# Properties predicted by machine learning for known or invented materials (not calculations)

[ML-r2SCAN+rVV10] La2SiO5(100) [P2_1/c]/CsHgF3(100) [Pm-3m] (remark: this method failed a lab check): work of separation = 1.4 J/m²
[ML-r2SCAN+rVV10] PtGe(101) [Pnma]/MoTe2(0001) [P6_3/mmc] (remark: this method failed a lab check): work of separation = 0.8 J/m²
[ML-r2SCAN+rVV10] KCl(100) [Fm-3m]/SrTiO3(100) [Pm-3m], lattice match 4 (remark: this method failed a lab check): work of separation = 0.6 J/m²
[ML-r2SCAN+rVV10] Hf5Ge3(10-10) [P6_3/mcm]/SmRh(110) [Pm-3m] (remark: this method failed a lab check): work of separation = 3.2 J/m²
[ML-r2SCAN+rVV10] Re(0001) [P6_3/mmc]/HgCdO2(11-1) [C2/m] (remark: this method failed a lab check): work of separation = 2.6 J/m²
[ML-r2SCAN+rVV10] LaSeF(10-10) [P6_3/mmc]/LaBr3(10-10) [P6_3/m] (remark: this method failed a lab check): work of separation = 0.3 J/m²
[ML-r2SCAN+rVV10] Fe2B(101) [I4/mcm]/InGaO3(11-20) [P6_3/mmc] (remark: this method failed a lab check): work of separation = 2.1 J/m²
[ML-r2SCAN+rVV10] GaN(100) [F-43m]/YF3(010) [Pnma] (remark: this method failed a lab check): work of separation = 1.4 J/m²
[ML-r2SCAN+rVV10] ScN(100) [Fm-3m]/CuInO2(01-12) [R-3m] (remark: this method failed a lab check): work of separation = 1.3 J/m²
[ML-r2SCAN+rVV10] Au(111) [Fm-3m]/YTaO4(001) [P2/c] (remark: this method failed a lab check): work of separation = 0.6 J/m²
[ML-r2SCAN+rVV10] Nb5Ge3(110) [I4/mcm]/BiVO4(010) [C2/c] (remark: this method failed a lab check): work of separation = 2.5 J/m²
[ML-r2SCAN+rVV10] BaO2(001) [I4/mmm]/Bi2Te3(0001) [R-3m] (remark: this method failed a lab check): work of separation = 0.3 J/m²